Estimated by a model fitted to DFT

Formula	Space group	Case	Theory	Result
diamond	-	Si_int [-2]	ML-predicted r2SCAN	hopping barrier for long-range diffusion 2.8 eV
ZnS	F-43m	+3 state of the La interstitial, zinc-blende	estimated r2SCAN	migration energy 1.36 eV